# ML estimates for known or invented materials (not first-principles results)

Ca2HoTe10N5 [P21, no. 4], 300 K by ML-r²SCAN => median mean free path Λ of thermal energy carriers 9.5 nm
hafnium tin oxide (HfSn2O6) [Pmma, no. 51], 300 K by ML-r²SCAN => median mean free path Λ of thermal energy carriers 81 nm
BaSb2O3(PO4)2 [R-3c, no. 167], 300 K by ML-r²SCAN => median mean free path Λ of thermal energy carriers 14.0 nm
magnesium vanadium indium oxide (MgVInO4) [P4122, no. 91], 300 K by ML-r2SCAN+U => median mean free path Λ of thermal energy carriers 131 nm
Sr3SiSe4 [Fmmm], at 300 K by ML-r²SCAN => median mean free path Λ of thermal energy carriers 13.1 nm
BaSnGe3O9 [P-6c2], at 300 K by ML-r²SCAN => median mean free path Λ of thermal energy carriers 27.3 nm
Cs5BaPd9Se12 [Fmm2], at 300 K by ML-r²SCAN => median mean free path Λ of thermal energy carriers 12.7 nm
GaBSe [R-3m, no. 166], 300 K by ML-r2SCAN+rVV10 => median mean free path Λ of thermal energy carriers 158 nm
strontium lanthanum indium oxide (SrLaIn3O7) [Cmm2, no. 35], 300 K by ML-r²SCAN => median mean free path Λ of thermal energy carriers 7.6 nm
AlGa3Cu2O8 [P21/c], at 300 K by ML-r2SCAN+U => median mean free path Λ of thermal energy carriers 63 nm
AgZnGeS3 [Cc, no. 9], 300 K by ML-r²SCAN => median mean free path Λ of thermal energy carriers 33.8 nm
strontium silver phosphide (SrAg2P4) [P31m, no. 157], 300 K by ML-r²SCAN => median mean free path Λ of thermal energy carriers 17.2 nm